# Surrogate-model predictions for known or invented materials

| compound | symmetry | system | method | result |
|---|---|---|---|---|
| Ac4IrCSeI | Pm | (011) face | ML-r²SCAN | adsorption energy of H by r2SCAN -0.86 eV |
| Pt3Sb | Pmmn | (010) face | ML-r²SCAN | adsorption energy of F by r2SCAN 0.38 eV |